{"formula": "Ir3Zn", "sg": "#166", "xc": "ML-r2SCAN meta-GGA", "formation energy with spin-orbit coupling [eV/atom]": -0.1}